# Properties predicted by machine learning for known or invented materials

As5Se17Te78 glass; ML-r2SCAN+rVV10 (remark: a learned potential made the glass); density ρ: 5.52 g/cm^3
Ti0.7Si0.3 glass; ML-DFT (r2SCAN) (remark: a learned potential made the glass); density ρ: 4.34 g/cm^3
LuOxNy glass (O:N = 35:65); ML-r2SCAN+rVV10 (remark: a learned potential made the glass); density ρ: 9.78 g/cm^3
SiTeAlOxNy glass (Si:Te:Al = 68:20:12, O:N = 37:63); ML-r2SCAN+rVV10 (remark: a learned potential made the glass); density ρ: 3.59 g/cm^3